Approximate values from a learned model.

ML-r²SCAN+rVV10 run on amorphous Zr0.52Hf0.32Al0.16Ox (remark: a learned potential made the glass) finished: formation energy per atom = -3.6 eV atom⁻¹